Estimates for ideal, clean interfaces

Task: estimate the ML-predicted r2SCAN+rVV10 result for Pt2Si(101) on a CsGeI3(11-20) substrate (remark: this method failed a lab check: work of separation).
Answer: interfacial work of separation 0.77 J/m^2

Q: What does ML-predicted r2SCAN+rVV10 give for P4/mmm TiAl(110) on Fm-3m Ac(111)?
A: The interfacial work of separation is 1.96 J/m^2.

Q: What does ML-predicted r2SCAN+rVV10 give for P63/mmc Nb2AlC(0001) on Cmcm BaZnOS(010) (remark: this method failed a lab check: work of separation)?
A: The interfacial work of separation is 1.77 J/m^2.

Task: estimate the ML-predicted r2SCAN+rVV10 result for ZrSiSe(001) on a RbLuS2(10-14) substrate (remark: this method failed a lab check: work of separation).
Answer: interfacial work of separation 0.36 J/m^2

Q: What does ML-predicted r2SCAN+rVV10 give for Pm-3m LaPd3(111) on Pn-3m Cu2O(111) (remark: this method failed a lab check: work of separation)?
A: The interfacial work of separation is 2.45 J/m^2.

Task: estimate the ML-predicted r2SCAN+rVV10 result for RuO2(110) covered by Ce(111) (remark: this method has passed no lab check, and failed one on pairs that react).
Answer: interfacial work of separation 5.13 J/m^2

Task: estimate the ML-predicted r2SCAN+rVV10 result for NbIr3(111) on a Zr2InN(0001) substrate.
Answer: interfacial work of separation 5.37 J/m^2

Q: What does ML-predicted r2SCAN+rVV10 give for NbGa3(112) on a cubic LaAlO3(110) substrate (remark: this method failed a lab check: work of separation)?
A: The interfacial work of separation is 1.32 J/m^2.

Task: estimate the ML-predicted r2SCAN+rVV10 result for As(0001) on a Li3P(10-10) substrate (remark: this method failed a lab check: work of separation).
Answer: interfacial work of separation 0.35 J/m^2

Task: estimate the ML-predicted r2SCAN+rVV10 result for Ti(10-10) on a MgCN2(01-12) substrate (remark: this method failed a lab check: work of separation).
Answer: interfacial work of separation 1.4 J/m^2

Q: What does ML-predicted r2SCAN+rVV10 give for C-terminated W2C(110) covered by NiAl(110) (remark: this method has passed no lab check, and failed one on pairs that react)?
A: The interfacial work of separation is 2.6 J/m^2.

Q: What does ML-predicted r2SCAN+rVV10 give for Ti4O5(101) on an Ag2F(01-11) substrate?
A: The interfacial work of separation is 3.48 J/m^2.

Task: estimate the ML-predicted r2SCAN+rVV10 result for VC(001) covered by Be(0001) (remark: this method has passed no lab check, and failed one on pairs that react).
Answer: interfacial work of separation 2.6 J/m^2

Q: What does ML-predicted r2SCAN+rVV10 give for GaGeTe(0001) on a BaO2H2(001) substrate?
A: The interfacial work of separation is 0.28 J/m^2.

Task: estimate the ML-predicted r2SCAN+rVV10 result for ThNi2(10-11) on a Mo2C(111) substrate.
Answer: interfacial work of separation 3.72 J/m^2

Task: estimate the ML-predicted r2SCAN+rVV10 result for Cr(110) on a Lu2O3(110) substrate (remark: this method failed a lab check: work of separation).
Answer: interfacial work of separation 1.66 J/m^2

Q: What does ML-predicted r2SCAN+rVV10 give for Pm-3m BaNbO3(100) on Pm-3m NbO(110)?
A: The interfacial work of separation is 1.82 J/m^2.

Q: What does ML-predicted r2SCAN+rVV10 give for AuSn4(010) on a V5Si3(110) substrate?
A: The interfacial work of separation is 2.55 J/m^2.

Q: What does ML-predicted r2SCAN+rVV10 give for P63/mmc Al5C3N(0001) on R-3m RbHoSe2(0001)?
A: The interfacial work of separation is 0.21 J/m^2.

Task: estimate the ML-predicted r2SCAN+rVV10 result for P4132 Ta3Al2C(100) on Immm Ti3B4(001).
Answer: interfacial work of separation 4.76 J/m^2

Task: estimate the ML-predicted r2SCAN+rVV10 result for K-terminated KMgF3(001) covered by Pd(001) (remark: this method failed a lab check: a work of adhesion's change between two substrates).
Answer: interfacial work of separation 0.42 J/m^2

Q: What does ML-predicted r2SCAN+rVV10 give for tetragonal MoO2(100) on a Ba3Nb2O8(01-12) substrate (remark: this method failed a lab check: work of separation)?
A: The interfacial work of separation is 0.81 J/m^2.

Q: What does ML-predicted r2SCAN+rVV10 give for Co2MnSi(111) on a Cd(0001) substrate?
A: The interfacial work of separation is 2.38 J/m^2.

Q: What does ML-predicted r2SCAN+rVV10 give for Zn(0001) on a NiMnSb(110) substrate?
A: The interfacial work of separation is 1.7 J/m^2.